# Machine-learning estimates for known or invented materials (not calculations)

Calculations on a CaZr₀.₂₅Hf₀.₇₅O₃/YScO₃ heterostructure on a (001) SrZrO₃ substrate with an ML model of a dielectric-dependent hybrid with spin–orbit coupling (remark: this method failed a lab check) yield a CBO (YScO₃ − CaZr₀.₂₅Hf₀.₇₅O₃) of 0.42 eV.

With an ML model of a dielectric-dependent hybrid with spin–orbit coupling, we obtain for a β-Al₁.₅Ga₀.₅O₃/β-Al₁.₂₅In₀.₅Ga₀.₂₅O₃ heterostructure on a (010) β-Al₀.₇₅In₀.₅Ga₀.₇₅O₃ substrate (remark: this method failed a lab check) a CBO (β-Al₁.₂₅In₀.₅Ga₀.₂₅O₃ − β-Al₁.₅Ga₀.₅O₃) of -0.94 eV.

Calculations on a SrHfO₃/BiScO₃ heterostructure on a (001) LaAl₀.₇₅Sc₀.₂₅O₃ substrate with an ML model of a dielectric-dependent hybrid with spin–orbit coupling (remark: this method failed a lab check) yield a CBO (BiScO₃ − SrHfO₃) of -1.34 eV.

With an ML model of a dielectric-dependent hybrid with spin–orbit coupling, we obtain for a β-AlGaO₃/β-Ga₂O₃ heterostructure on a (2̄01) β-InGaO₃ substrate (remark: this method failed a lab check) a CBO (β-Ga₂O₃ − β-AlGaO₃) of -0.78 eV.

Calculations on a β-Ga₂O₃/β-Al₀.₇₅In₀.₅Ga₀.₇₅O₃ heterostructure on a (010) β-Al₀.₇₅Ga₁.₂₅O₃ substrate with an ML model of a dielectric-dependent hybrid with spin–orbit coupling (remark: this method failed a lab check) yield a CBO (β-Al₀.₇₅In₀.₅Ga₀.₇₅O₃ − β-Ga₂O₃) of -0.11 eV.

Calculations on β-AlIn0.5Ga0.5O3/β-Al0.5Ga1.5O3 on β-Al1.25In0.25Ga0.5O3(−201) with an ML model of a dielectric-dependent hybrid with spin–orbit coupling (remark: this method failed a lab check) yield a CBO (β-Al₀.₅Ga₁.₅O₃ − β-AlIn₀.₅Ga₀.₅O₃) of 0.10 eV.

Calculations on a β-Al₁.₂₅In₀.₅Ga₀.₂₅O₃/β-Ga₂O₃ heterostructure on a (010) β-Al₀.₂₅Ga₁.₇₅O₃ substrate with an ML model of a dielectric-dependent hybrid with spin–orbit coupling (remark: this method failed a lab check) yield a CBO (β-Ga₂O₃ − β-Al₁.₂₅In₀.₅Ga₀.₂₅O₃) of -0.38 eV.

Calculations on SrSn0.25Ti0.75O3/KTa0.75Nb0.25O3 on CaZrO3(001) with an ML model of a dielectric-dependent hybrid with spin–orbit coupling (remark: this method failed a lab check) yield a CBO (KTa₀.₇₅Nb₀.₂₅O₃ − SrSn₀.₂₅Ti₀.₇₅O₃) of -0.34 eV.